Machine-learning estimates, not calculations

At the ML-HSE level, the As–Ge complex (AsAl–GeAl) in 2H-aluminium nitride (remark: shallow levels aren't counted) shows a transition level (1−/1+) above E$_{v}$ of 4.38 eV.
According to ML-estimated HSE, the B–Cu complex (B$_{C}$–Cu$_{i}$) in 4H-carborundum in P6$_{3}$mc has an E$_{bind}$ (positive means attraction) for Fermi energy at the valence band edge of 0.76 eV.
At the surrogate r²SCAN level, diffusion of interstitial Re in TiO$_{2}$ (titanium(IV) oxide) in I4$_{1}$/amd (anatase, 2+ charge state) shows a migration barrier of 1.68 eV.
At the estimated HSE level, the La–Cr complex (La$_{Si}$–Cr$_{i}$) in diamond cubic elemental silicon in Fd-3m (remark: shallow levels aren't counted) shows a double donor level (1+/2+) above E$_{v}$ of 0.23 eV.
At the ML-predicted HSE level, Ga on In's site next to a vacancy of In in bixbyite In2O3 in Ia-3 shows an E$_{bind}$ (positive means attraction) for Ga$_{In}$ (q = 0) + V$_{In}$ (q = -3) → (Ga$_{In}$–V$_{In}$) (q = -3) of 0.13 eV.
At the surrogate HSE level, the La–vacancy complex (LaSi–VO) in HfSiO$_{4}$ (hafnium(IV) silicate) in I4$_{1}$/amd (remark: shallow levels aren't counted) shows a donor level (0/1+) above E$_{v}$ of 4.5 eV.
At the ML-predicted HSE level, the Be–Cr complex (Be$_{i}$–Cr$_{i}$) in alpha-gallium mononitride shows an E$_{bind}$ (positive means attraction) for neutral pair from neutral constituents of 1.03 eV.
According to ML-predicted HSE, the Te–O complex (Te$_{Ge}$–O$_{i}$) in diamond-cubic germanium has an E$_{bind}$ (positive means attraction) for neutral pair from neutral constituents of 0.11 eV.
According to estimated HSE, the B–S complex (BW–SSe) in 2H-tungsten(IV) selenide (remark: shallow levels aren't counted) has a double acceptor level (2−/1−) above E$_{v}$ of 0.69 eV.
At the ML-estimated HSE level, the Be–Zn complex (BeMg–ZnMg) in MgO (magnesium monoxide) in Fm-3m shows an E$_{bind}$ (positive means attraction) for Be$_{Mg}$ (q = -1) + Zn$_{Mg}$ (q = -1) → (Be$_{Mg}$–Zn$_{Mg}$) (q = -2) of 0.44 eV.
At the estimated HSE level, the C–Li complex (C$_{Si}$–Li$_{i}$) in α-quartz silicon(IV) oxide shows an E$_{bind}$ (positive means attraction) for neutral pair from neutral constituents of 1.89 eV.
According to surrogate HSE, the Se–Sn complex (SeO–SnAl) in α-aluminum(III) oxide in R-3c has an E$_{bind}$ (positive means attraction) for Se$_{O}$ (q = +1) + Sn$_{Al}$ (q = +1) → (Se$_{O}$–Sn$_{Al}$) (q = +2) of -0.26 eV.
According to ML-predicted HSE, B on Zn's site next to Ti on Zn's site in wurtzite ZnO in P63mc (remark: shallow levels aren't counted) has a triple donor level (2+/3+) above E$_{v}$ of 1.95 eV.
At the surrogate HSE level, the Ti–Zn complex (TiC–ZnC) in cubic diamond (carbon) shows an E$_{bind}$ (positive means attraction) for Fermi energy at the conduction band edge of -0.24 eV.
At the estimated HSE level, the B–Y complex (BGa–YGa) in β-gallium sesquioxide in C2/m shows an E$_{bind}$ (positive means attraction) for B$_{Ga}$ (q = +1) + Y$_{Ga}$ (q = 0) → (B$_{Ga}$–Y$_{Ga}$) (q = +1) of 0.45 eV.
At the estimated HSE level, Cu on Ti's site next to Na on Sr's site in tetragonal SrTiO3 in I4/mcm shows an E$_{bind}$ (positive means attraction) for Cu$_{Ti}$ (q = -3) + Na$_{Sr}$ (q = -1) → (Cu$_{Ti}$–Na$_{Sr}$) (q = -4) of -0.24 eV.
According to ML-HSE, P on S's site next to Se on S's site in 2H-MoS2 in P63/mmc has an E$_{bind}$ (positive means attraction) for P$_{S}$ (q = -1) + Se$_{S}$ (q = 0) → (P$_{S}$–Se$_{S}$) (q = -1) of -0.04 eV.
According to surrogate HSE, the As–Ba complex (AsHf–BaHf) in baddeleyite-type hafnium(IV) oxide (remark: shallow levels aren't counted) has a transition level (5−/3−) above E$_{v}$ of 5.35 eV.
At the ML-estimated HSE level, the Be–Si complex (BeY–SiY) in cubic yttrium sesquioxide in Ia-3 shows an E$_{bind}$ (positive means attraction) for neutral pair from neutral constituents of 4.61 eV.
According to ML-estimated HSE, the Ca–vacancy complex (CaHf–VZr) in ordered Hf$_{0.5}$Zr$_{0.5}$O$_{2}$ in Pc (alloy in an ordered configuration) has an E$_{bind}$ (positive means attraction) for Ca$_{Hf}$ (q = -2) + V$_{Zr}$ (q = -4) → (Ca$_{Hf}$–V$_{Zr}$) (q = -6) of -0.86 eV.
At the surrogate r²SCAN level, diffusion of interstitial Si in CdTe (cadmium(II) telluride) in F-43m (zinc-blende, 2+ charge state) shows a migration barrier of 0.67 eV.
According to estimated HSE, the Ca–Hf complex (CaW–HfW) in 2H-tungsten(IV) sulfide (remark: shallow levels aren't counted) has a triple acceptor level (3−/2−) below E$_{c}$ of 0.03 eV.
According to estimated HSE, the B–Se complex (BN–SeN) in h-boron nitride has an E$_{bind}$ (positive means attraction) for neutral pair from neutral constituents of 3.01 eV.
At the ML-predicted r²SCAN level, diffusion of interstitial Br in Cu$_{2}$O (red copper oxide) in Pn-3m (cuprite, 1+ charge state) shows a migration barrier of 0.38 eV.
At the ML-HSE level, the La–O complex (LaSi–ON) in Si$_{2}$N$_{2}$O (disilicon dinitride oxide) in Cmc2$_{1}$ (remark: shallow levels aren't counted) shows a transition level (2−/0) above E$_{v}$ of 5.46 eV.
According to surrogate HSE, F on As's site next to Ti on Ga's site in zinc-blende GaAs in F-43m has an E$_{bind}$ (positive means attraction) for Fermi energy at the valence band edge of -0.14 eV.
According to estimated HSE, diffusion of Zn-site Nb via Zn vacancies in ZnSe (zinc monoselenide) in F-43m (zinc-blende, 1+ charge state) has a migration barrier of 1.74 eV.
According to ML-estimated r²SCAN, diffusion of interstitial Co in ordered Si$_{0.5}$Ge$_{0.5}$ in F-43m (ordered zinc-blende, 1+ charge state) has a migration barrier of 0.56 eV.
At the ML-predicted r²SCAN level, diffusion of interstitial In in ZrO$_{2}$ (zirconium(IV) oxide) in P4$_{2}$/nmc (tetragonal, 3+ charge state) shows a migration barrier of 2.17 eV.
According to ML-predicted HSE, the N–Sc complex (NO–ScLa) in hexagonal lanthanum sesquioxide in P-3m1 (remark: shallow levels aren't counted) has a transition level (0/2+) above E$_{v}$ of 2.24 eV.
According to ML-HSE, the Li–Ti complex (LiZn–TiIn) in InGaZnO$_{4}$ (indium gallium zinc oxide) in P2/m (alloy in an ordered configuration) has an E$_{bind}$ (positive means attraction) for neutral pair from neutral constituents of 2.8 eV.
At the ML-estimated r²SCAN level, diffusion of interstitial N in ZnTe (zinc telluride) in F-43m (zinc-blende, 1+ charge state) shows a migration barrier of 0.79 eV.